These calculated values have been blurred a little, so none is exact

Within approximate HSE06, Ga on Si's site next to Ga on Si's site in zinc-blende SiGe (F-43m) (an ordered alloy) is found to have a transition level ε(−/2−) measured down from the CBM of 0.98 eV.
Within approximate HSE06, a complex of a Zr-on-Sc substitution and a F-on-O substitution in C-type scandium oxide is found to have a transition level ε(−/2−) measured down from the CBM of -0.03 eV.
Within approximate HSE06, C on Al's site next to Ti on Al's site in alpha-Al2O3 (R-3c) (remark: C_Al–Ti_Al(-3) has rearranged away from the named sites; C_Al–Ti_Al(-4) has rearranged away from the named sites; the host may rearrange around C_Al–Ti_Al(-4)) is found to have a transition level ε(3−/4−) measured down from the CBM of 1.58 eV.
A complex of a Nb-on-Hf substitution and a Lu-on-Hf substitution in baddeleyite-type hafnium oxide was studied in approximate HSE06, where its transition level ε(+/0) measured down from the CBM equals 5.54 eV.
A complex of a Ti-on-Si substitution and a Si-on-N antisite defect in beta-silicon nitride was studied in approximate HSE06, where its transition level ε(2+/+) measured down from the CBM equals 4.29 eV.
A complex of a vacant Ga site and a B-on-Ga substitution in cubic gallium arsenide was studied in approximate HSE06 (remark: B_Ga–v_Ga can rearrange into a lower defect), where its transition level ε(0/−) measured down from the CBM equals 1.33 eV.
A complex of a Sr-on-Hf substitution and a F-on-O substitution in ordered Hf0.5Zr0.5O2 (Pc) (ordered mixed crystal) was studied in approximate HSE06, where its transition level ε(−/3−) measured down from the CBM equals 0.39 eV.
A complex of a vacant In site and a Mg-on-Zn substitution in IGZO (P2/m) (ordered mixed crystal) was studied in approximate HSE06 (remark: Mg_Zn–v_In(-2) can rearrange into a lower defect; Mg_Zn–v_In(-3) can rearrange into a lower defect; Mg_Zn–v_In can rearrange into a lower defect), where its transition level ε(2−/3−) measured down from the CBM equals 1.74 eV.
A complex of the Cu interstitial and a C-on-Si substitution in alpha-quartz silica was studied in approximate HSE06 (remark: C_Si–Cu_i can rearrange into a lower defect), where its transition level ε(2+/+) measured down from the CBM equals 5.56 eV.
A complex of a vacant N site and a B-on-Ga substitution in wurtzite gallium nitride was studied in approximate HSE06, where its transition level ε(3+/+) measured down from the CBM equals 2.34 eV.
Within approximate HSE06, a complex of a vacant As site and a C-on-As substitution in B3 aluminum arsenide is found to have a transition level ε(2+/0) measured down from the CBM of 1.14 eV.
A complex of a vacant La site and a Hf-on-La substitution in A-lanthanum oxide was studied in approximate HSE06 (remark: Hf_La–v_La(-4) may not be converged), where its transition level ε(3−/4−) measured down from the CBM equals -0.11 eV.